Sr3PrZnNi3 (space group Pmm2) | ML-r2SCAN | elastic stiffness constant C13: 24 GPa